# Approximate values from a learned model for materials that may not exist (not calculations)

When the interface between ScAs and ZnTe(110) is calculated with ML-r²SCAN, the interface energy E$_{int}$ is 0.46 J m-2.

When the interface between Er and InGaP$_{2}$(110) is calculated with ML-r²SCAN, the interface energy E$_{int}$ is -3.59 J m-2.

We ran ML-r²SCAN on the interface between Mo$_{2}$B and β-Ga$_{2}$O$_{3}$(001) and found that its interface energy E$_{int}$ is 2.11 J m-2.

We ran ML-r²SCAN on PtCoO2 on 4H-SiC(0001) and found that its interface energy E$_{int}$ is -3.83 J m-2.

When the interface between NbC and InGaP$_{2}$(001) is calculated with ML-r²SCAN, the interface energy E$_{int}$ is 0.53 J m-2.

We ran ML-r²SCAN on the interface between PtAl$_{2}$ and Ga$_{2}$AsP(110) and found that its interface energy E$_{int}$ is 1.00 J m-2.

When the interface between YNi$_{3}$ and 4H-SiC(000$\bar{1}$) is calculated with ML-r²SCAN, the interface energy E$_{int}$ is 1.05 J m-2.

We ran ML-r²SCAN on LaC2 on F-terminated diamond(001) and found that its interface energy E$_{int}$ is -2.94 J m-2.